Estimates for ideal, clean interfaces

| compound | theory | remark | work of separation [J/m²] |
|---|---|---|---|
| Pmmn Ag3Sn(100) on R-3m Ti5Al2C3(0001) | ML-estimated r2SCAN+rVV10 | - | 3.6 |
| P63/mcm Sc5Si3(10-10) on I4/mcm Mo5Ge3(110) | ML-estimated r2SCAN+rVV10 | - | 3.3 |
| Pbam Bi2Al4O9(100) on F-43m ZnSe(110) | ML-estimated r2SCAN+rVV10 | - | 0.9 |
| β′-TaRu(101)/cubic CdSe(100) | ML-estimated r2SCAN+rVV10 | this method failed a lab check: work of separation | 2.2 |
| orthorhombic Cr₃C₂(101)/cubic YPt₃(110) | ML-estimated r2SCAN+rVV10 | - | 4.3 |
| CsCl-type ThTe(110)/rock-salt LiF(100) | ML-estimated r2SCAN+rVV10 | this method failed a lab check: work of separation | 0.6 |
| cubic NbO(100)/rhombohedral MoB₂(101̄1) | ML-estimated r2SCAN+rVV10 | - | 4.8 |
| tetragonal Nb₅Se₄(100)/cubic K₂PtCl₆(100) | ML-estimated r2SCAN+rVV10 | this method failed a lab check: work of separation | 0.2 |
| tetragonal RbN₃(112)/cubic NaBr(100) | ML-estimated r2SCAN+rVV10 | - | 0.3 |
| monoclinic Nb₂Se₃(101̄)/orthorhombic IrSi(101) | ML-estimated r2SCAN+rVV10 | - | 0.8 |
| cubic HfN(100)/tetragonal CuAu(001) | ML-estimated r2SCAN+rVV10 | - | 2.6 |
| W(110)/MoB₂(011̄2) stack | ML-estimated r2SCAN+rVV10 | this method has passed no lab check, and failed one on pairs that react | 4.4 |
| hexagonal Cd(0001)/tetragonal CuGaS₂(101) | ML-estimated r2SCAN+rVV10 | this method failed a lab check: work of separation | 0.6 |
| orthorhombic PdSi(011)/β′-NbRu(101) | ML-estimated r2SCAN+rVV10 | - | 3.5 |
| Pm-3m TiRu(100) on P-62m Pd2Ge(10-10) | ML-estimated r2SCAN+rVV10 | - | 4.2 |
| tetragonal ZrO₂(100)/α-B₆O(011̄2) | ML-estimated r2SCAN+rVV10 | - | 2.8 |
| I41/amd Mo2N(001) on Pm-3m PbTiO3(100) | ML-estimated r2SCAN+rVV10 | this method failed a lab check: work of separation | 2.2 |
| I4/mmm WSi2(101) on F-43m GaSb(110) | ML-estimated r2SCAN+rVV10 | this method failed a lab check: work of separation | 1.4 |
| hexagonal Ti₃Se₄(101̄0)/cubic TiRu(110) | ML-estimated r2SCAN+rVV10 | - | 2.1 |
| spinel Co₃O₄(100)/tetragonal SrWO₄(001) | ML-estimated r2SCAN+rVV10 | - | 1.6 |
| Pm-3m NdZn(100) on P41212 SiO2(100) | ML-estimated r2SCAN+rVV10 | this method failed a lab check: work of separation | 2.9 |
| Pm-3m HoRh(100) on Pmc21 AlGaN2(100) [wurtzite (11-20)] | ML-estimated r2SCAN+rVV10 | this method failed a lab check: work of separation | 2.8 |
| orthorhombic Ni₂Ge(001)/hexagonal AlB₂(0001) | ML-estimated r2SCAN+rVV10 | - | 4.1 |
| hexagonal Sm(0001)/orthorhombic Sr₂Sn(101) | ML-estimated r2SCAN+rVV10 | this method failed a lab check: work of separation | 1.4 |
| fcc Au(111)/cubic TiW(110) [bcc (110)] | ML-estimated r2SCAN+rVV10 | - | 4 |
| cubic Cu₃Au(111)/trigonal BaMg₂Sb₂(0001) | ML-estimated r2SCAN+rVV10 | this method failed a lab check: work of separation | 1.5 |
| Pm-3m ThTe(111) on R-3m MgB9N(0001) | ML-estimated r2SCAN+rVV10 | this method failed a lab check: work of separation | 3.1 |
| tetragonal Nb₅Se₄(110)/hexagonal CdS(112̄0) | ML-estimated r2SCAN+rVV10 | this method failed a lab check: work of separation | 0.7 |
| hexagonal AlB₂(101̄2)/cubic YSb(100) | ML-estimated r2SCAN+rVV10 | - | 1.4 |
| α-SnWO₄(010)/orthorhombic ZnGeN₂(010) | ML-estimated r2SCAN+rVV10 | - | 1.1 |
| orthorhombic Cu₂GeTe₃(010)/fcc Ag(100) | ML-estimated r2SCAN+rVV10 | - | 1 |
| CuAu(101)/ZnO(101̄0) stack | ML-estimated r2SCAN+rVV10 | this method failed a lab check: a work of adhesion's change between two substrates | 1.4 |